Estimates, from a fitted model

For each compound: ML-estimated Debye temperature [K]; ML-estimated bulk modulus [gigapascals]; ML-estimated volume per atom V₀ [Å³]
Ce8Ga19.88Co26.12, 370 132 14.94
Gd-Sn compound Gd3Sn2, 220 57 29.0
LaPRu, 280 118 20.5
Hf2ZrPtRh3P4, 330 200 15.11
Ga-Bi compound GaBi2, 130 44.5 28.7
tin molybdenum oxide (Sn6MoO8), 230 32.9 17.87
Rh-Pt compound Rh0.05Pt0.95, 240 285 15.03
Zr0.32Nb0.68, 200 141 19.79